Estimates for ideal, clean interfaces

{"formula": "Pt5Se4(001)/GaP(110)", "xc": "ML-estimated r²SCAN+rVV10", "remark": "this method failed a lab check: work of separation", "work of separation [J/m²]": 0.91}
{"formula": "Fm-3m Cu(111) on Pa-3 SrN2O6(111)", "xc": "ML-estimated r²SCAN+rVV10", "remark": "this method failed a lab check: work of separation", "work of separation [J/m²]": 0.46}
{"formula": "ScPd3(111)/LaMg(110)", "xc": "ML-estimated r²SCAN+rVV10", "work of separation [J/m²]": 2.78}
{"formula": "Nb2B3(010)/ferroelectric orthorhombic HfO2(100)", "xc": "ML-estimated r²SCAN+rVV10", "remark": "this method failed a lab check: work of separation", "work of separation [J/m²]": 2.32}
{"formula": "BaZnOS(110)/InSe(0001) [P-6m2]", "xc": "ML-estimated r²SCAN+rVV10", "work of separation [J/m²]": 0.43}
{"formula": "Zr9S2(001)/CoSi(100)", "xc": "ML-estimated r²SCAN+rVV10", "work of separation [J/m²]": 3.93}
{"formula": "MoSi2(101)/Cu2CdGeTe4(110)", "xc": "ML-estimated r²SCAN+rVV10", "remark": "this method failed a lab check: work of separation", "work of separation [J/m²]": 1.39}
{"formula": "Pm-3n Nb3Sn(100) on I41/a SrWO4(001)", "xc": "ML-estimated r²SCAN+rVV10", "remark": "this method failed a lab check: work of separation", "work of separation [J/m²]": 1.73}
{"formula": "Cmcm VB(010) on I-42d AgInS2(110)", "xc": "ML-estimated r²SCAN+rVV10", "remark": "this method failed a lab check: work of separation", "work of separation [J/m²]": 2.5}
{"formula": "InGaZnO4(11-20)/GeS(100)", "xc": "ML-estimated r²SCAN+rVV10", "work of separation [J/m²]": 0.72}
{"formula": "Be(0001)/Ni3P(110)", "xc": "ML-estimated r²SCAN+rVV10", "work of separation [J/m²]": 3.2}
{"formula": "MgPd(111)/Hf5Si3(0001)", "xc": "ML-estimated r²SCAN+rVV10", "work of separation [J/m²]": 4.14}
{"formula": "hexagonal Si3N4(10-10)/Ge2ON2(110)", "xc": "ML-estimated r²SCAN+rVV10", "work of separation [J/m²]": 1.78}
{"formula": "CuAl(001)/MnSb(10-10)", "xc": "ML-estimated r²SCAN+rVV10", "work of separation [J/m²]": 1.89}
{"formula": "Bi3Se4(0001)/BiO2(100)", "xc": "ML-estimated r²SCAN+rVV10", "remark": "this method failed a lab check: work of separation", "work of separation [J/m²]": 0.23}
{"formula": "I4/mmm WSi2(110) on Pm-3m MgPd(111)", "xc": "ML-estimated r²SCAN+rVV10", "work of separation [J/m²]": 3.44}
{"formula": "Pm-3m YPd3(111) on Cmcm Hf3AlN(001)", "xc": "ML-estimated r²SCAN+rVV10", "work of separation [J/m²]": 3.29}
{"formula": "Fm-3m Pd(100) on R-3m Sb2Te3(0001)", "xc": "ML-estimated r²SCAN+rVV10", "remark": "this method failed a lab check: work of separation", "work of separation [J/m²]": 1.79}
{"formula": "SrMg2As2(0001)/Cs2PbCl6(111)", "xc": "ML-estimated r²SCAN+rVV10", "work of separation [J/m²]": 1.12}
{"formula": "R-3m RbHoO2(10-14) on R-3m RbDyO2(10-14)", "xc": "ML-estimated r²SCAN+rVV10", "work of separation [J/m²]": 1.55}
{"formula": "ThN(100)/NbC(100)", "xc": "ML-estimated r²SCAN+rVV10", "work of separation [J/m²]": 2.19}
{"formula": "LaRh2(100)/YZn(100)", "xc": "ML-estimated r²SCAN+rVV10", "work of separation [J/m²]": 3.38}
{"formula": "I4/mmm NbGa3(001) on Pm-3m LaMg(110)", "xc": "ML-estimated r²SCAN+rVV10", "work of separation [J/m²]": 2.41}
{"formula": "GaAsO4(01-12)/MoSe2(0001)", "xc": "ML-estimated r²SCAN+rVV10", "work of separation [J/m²]": 0.34}
{"formula": "NdSe2(10-2)/SrAs(10-10)", "xc": "ML-estimated r²SCAN+rVV10", "work of separation [J/m²]": 1.22}
{"formula": "Pm-3m Fe4N(110) on C2/c Cu6Sn5(001)", "xc": "ML-estimated r²SCAN+rVV10", "work of separation [J/m²]": 3.14}
{"formula": "Ir3Ge7(100)/TaB2(10-12)", "xc": "ML-estimated r²SCAN+rVV10", "work of separation [J/m²]": 3.22}
{"formula": "W2B(211)/BaZrO3(110)", "xc": "ML-estimated r²SCAN+rVV10", "remark": "this method failed a lab check: work of separation", "work of separation [J/m²]": 1.94}
{"formula": "P63/mcm Hf5Ge3(10-11) on Fm-3m K2Te(110)", "xc": "ML-estimated r²SCAN+rVV10", "remark": "this method failed a lab check: work of separation", "work of separation [J/m²]": 0.91}
{"formula": "Ta2N(0001)/AgScO2(0001)", "xc": "ML-estimated r²SCAN+rVV10", "remark": "this method failed a lab check: work of separation", "work of separation [J/m²]": 2.58}
{"formula": "LuIr2(100)/Pt2Si3(10-10)", "xc": "ML-estimated r²SCAN+rVV10", "work of separation [J/m²]": 3.54}
{"formula": "TaSi2(10-10)/BaNbO3(110)", "xc": "ML-estimated r²SCAN+rVV10", "work of separation [J/m²]": 1.94}